Provenance: each value below was estimated by a machine-learned model emulating the named method, and none was calculated or measured. Some random noise has been added.

Question: For an overlayer of bismuth(0001) on Ti-terminated titanium diboride (0001) (aluminium diboride structure) with N at an areal density of 7.9 nm^-2 at the buried interface (remark: this method has passed no lab check, and failed one on pairs that react), what is the relaxed separation work in ML-r2SCAN+rVV10? Answer: 0.8 J/m².
For antimony(0001) on Si-terminated pentatungsten trisilicide (110) (W5Si3 structure) with an amount of Cl equivalent to 0.38 ML trapped beneath the film (remark: not checked against measurements), the ML-r²SCAN relaxed work of separation (impurity left on the energetically preferred surface) is 0.11 J/m².
If you need the relaxed separation energy per unit area for tin(100) deposited over an amount of S equivalent to 0.92 ML on gallium nitride (10-10) (wurtzite structure) (remark: this method failed its lab check), ML-r2SCAN+rVV10 gives 0.9 J/m².
For the interface between silver(111) and B-terminated titanium diboride (0001) (aluminium diboride structure) containing a sheet density of 1.1e15 S atoms per cm² (remark: this method has passed no lab check, and failed one on pairs that react), we find the ML-r2SCAN+rVV10 relaxed interfacial work of separation to be 0.7 J/m².
The ML-r²SCAN prediction for the work of separation (relaxed, with the impurity staying on whichever surface gives the lower energy) of nickel(001) deposited over 1.4e15 S atoms per square centimetre on PtCoO2(01-12) (delafossite structure) (remark: not checked against measurements) is 0.8 J/m².
